Estimated by a model fitted to DFT

Q: What does ML-r²SCAN+rVV10 give for Pm-3m Cu3Au (100) on top of I-42d CuBSe2 (101) (remark: this method failed a lab check: work of separation)?
A: The work of separation is 2 J/m².

Task: estimate the ML-r²SCAN+rVV10 result for Fm-3m Co2MnGa (100) on top of Fm-3m actinium (100).
Answer: work of separation 3 J/m²

Task: estimate the ML-r²SCAN+rVV10 result for F-43m ScPtSb (110) on top of R-3c chromia (01-12).
Answer: work of separation 1.6 J/m²

Task: estimate the ML-r²SCAN+rVV10 result for Pm-3m ScPd3 (100) on top of Im-3 iridium triphosphide (100) (remark: this method failed a lab check: work of separation).
Answer: work of separation 3.7 J/m²

Task: estimate the ML-r²SCAN+rVV10 result for P6/mmm yttrium disilicide (10-11) on top of P63/mmc hafnium (0001).
Answer: work of separation 3.3 J/m²

Q: What does ML-r²SCAN+rVV10 give for AgMg (110) on a molybdenum dioxide (010) substrate (remark: this method has passed no lab check, and failed one on pairs that react)?
A: The work of separation is 1.9 J/m².

Q: What does ML-r²SCAN+rVV10 give for Pnma iridium monosilicide (010) on top of C2/m Nb6C5 (11-1)?
A: The work of separation is 3.5 J/m².

Q: What does ML-r²SCAN+rVV10 give for I4/mcm dihafnium silicide (001) on top of Fd-3m TiW (100) [bcc (100)]?
A: The work of separation is 4.7 J/m².

Task: estimate the ML-r²SCAN+rVV10 result for Im-3m Mo(110) on P63/mmc V2AlC(0001).
Answer: work of separation 6.1 J/m²

Q: What does ML-r²SCAN+rVV10 give for P41212 Ti5Si4 (100) on top of R-3m KDyS2 (0001) (remark: this method failed a lab check: work of separation)?
A: The work of separation is 0.5 J/m².

Q: What does ML-r²SCAN+rVV10 give for P63mc beryllium oxide (10-10) on top of R-3m RbErO2 (0001)?
A: The work of separation is 0.2 J/m².

Q: What does ML-r²SCAN+rVV10 give for Fd-3m Ti2C(110) on Pnma LaYO3(100) (remark: this method failed a lab check: work of separation)?
A: The work of separation is 2.6 J/m².

Task: estimate the ML-r²SCAN+rVV10 result for R-3c nickel carbide (01-12) on top of I4/mmm TiGa3 (101).
Answer: work of separation 4.1 J/m²

Task: estimate the ML-r²SCAN+rVV10 result for thallium (0001) on a tungsten trioxide (010) substrate (remark: this method failed a lab check: a work of adhesion's change between two substrates).
Answer: work of separation 0.6 J/m²

Task: estimate the ML-r²SCAN+rVV10 result for P6/mmm hafnium diboride (0001) on top of R-3m antimony telluride (0001) (remark: this method failed a lab check: work of separation).
Answer: work of separation 2.1 J/m²

Task: estimate the ML-r²SCAN+rVV10 result for R-3 zinc hexafluorostannate (01-12) on top of R-3m boron subarsenide (10-11).
Answer: work of separation 1.7 J/m²

Task: estimate the ML-r²SCAN+rVV10 result for Im-3m molybdenum (100) on top of Pm-3m lanthanum tristannide (100).
Answer: work of separation 3.2 J/m²

Task: estimate the ML-r²SCAN+rVV10 result for P6/mmm NdGa2 (10-12) on top of Pm-3m ThRh3 (110).
Answer: work of separation 4.1 J/m²

Task: estimate the ML-r²SCAN+rVV10 result for I-4 trinickel phosphide (101) on top of Pnma TlAgTe (001) (remark: this method failed a lab check: work of separation).
Answer: work of separation 1.6 J/m²

Q: What does ML-r²SCAN+rVV10 give for Fd-3m HfW2 (111) on top of P63/m praseodymium bromide (11-20) (remark: this method failed a lab check: work of separation)?
A: The work of separation is 1.1 J/m².

Task: estimate the ML-r²SCAN+rVV10 result for Fd-3m LiGa (110) on top of Fd-3m YPt2 (110).
Answer: work of separation 2.6 J/m²

Q: What does ML-r²SCAN+rVV10 give for R-3 Mo3Te4 (10-11) on top of Cmcm titanium disilicide (010)?
A: The work of separation is 1.7 J/m².

Q: What does ML-r²SCAN+rVV10 give for P42/mnm RuO2(110) on Im-3m W(111)?
A: The work of separation is 4.3 J/m².

Task: estimate the ML-r²SCAN+rVV10 result for zirconium (0001) on a SnO2-terminated barium stannate (001) substrate (remark: this method failed a lab check: a work of adhesion's change between two substrates).
Answer: work of separation 3.8 J/m²